Formula	Space group	Theory	Poisson's ratio
Sn$_8$H$_6$I$_4$	P$\bar{1}$, triclinic	ML-r2SCAN+rVV10	0.289
Ba$_2$O$_3$Al$_6$	P$\bar{6}$m2, hexagonal	ML-r2SCAN	0.247